Machine-learning estimates, not calculations

{"formula": "ZrO2", "sg": "P42/nmc", "case": "As migration by the interstitial mechanism, tetragonal, charge -1", "xc": "ML-predicted HSE06 hybrid DFT", "migration barrier [eV]": 0.86}
{"formula": "SiC", "sg": "F-43m", "case": "Re migration by the vacancy mechanism, 3C, on Si's site, paired with a vacancy of Si, charge 0", "xc": "estimated HSE06 hybrid DFT", "migration barrier [eV]": 4.91}
{"formula": "AlAs", "sg": "F-43m", "case": "Zr_i migration, zinc-blende, doubly positive", "xc": "ML-predicted r2SCAN meta-GGA", "migration barrier [eV]": 1.81}
{"formula": "BeO", "sg": "P63mc", "case": "Ru_i migration, wurtzite, doubly positive", "xc": "ML-HSE06 hybrid DFT", "migration barrier [eV]": 2.13}
{"formula": "InP", "sg": "F-43m", "case": "Cr_i migration, zinc-blende, net charge 0", "xc": "ML-estimated r2SCAN meta-GGA", "migration barrier [eV]": 0.8}
{"formula": "ZnTe", "sg": "F-43m", "case": "diffusion of tellurium-site carbon via tellurium vacancies, zinc-blende, doubly negative", "xc": "estimated HSE06 hybrid DFT", "migration barrier [eV]": 2.24}
{"formula": "SrTiO3", "sg": "I4/mcm", "case": "diffusion of oxygen-site arsenic via oxygen vacancies, tetragonal, singly negative", "xc": "ML-predicted HSE06 hybrid DFT", "migration barrier [eV]": 2.49}
{"formula": "YF3", "sg": "Pnma", "case": "Sn migration by the interstitial mechanism, orthorhombic, charge 0", "xc": "ML-HSE06 hybrid DFT", "migration barrier [eV]": 0.69}
{"formula": "MgO", "sg": "Fm-3m", "case": "diffusion of magnesium-site strontium via magnesium vacancies, rock-salt, doubly negative", "xc": "ML-estimated r2SCAN meta-GGA", "migration barrier [eV]": 2.56}
{"formula": "HfO2", "sg": "Pca21", "case": "diffusion of oxygen-site bromine via oxygen vacancies, polar orthorhombic, triply positive", "xc": "surrogate r2SCAN meta-GGA", "migration barrier [eV]": 1.81}
{"formula": "Si", "sg": "Fd-3m", "case": "Pd_i migration, diamond-cubic, doubly positive", "xc": "ML-estimated r2SCAN meta-GGA", "migration barrier [eV]": 0.66}
{"formula": "C", "sg": "Fd-3m", "case": "diffusion of carbon-site niobium via carbon vacancies, diamond-cubic, doubly negative", "xc": "surrogate HSE06 hybrid DFT", "migration barrier [eV]": 7.81}